Estimates from a network trained on simulations for known or invented materials:

Formula  Symmetry  Functional  Remark  Result
monoclinic Sr3SbAs  No. 5  ML-r2SCAN+rVV10  -  effective mass of electrons 0.33 m_e
Cu(111) on TiO2(001) (anatase structure)  -  ML-r2SCAN+rVV10 with HSE06 band edges  -  Schottky barrier to the conduction band 0.18 eV
amorphous aluminum silicon oxynitride (Al0.55Si0.45O0.863N0.575)  -  an ML model of a learned potential  -  density ρ 2.85 g cm⁻³
PdSb2/ZnO(0001)  -  ML-r2SCAN with HSE06 band edges  this method failed a lab check  Schottky barrier to the conduction band -0.29 eV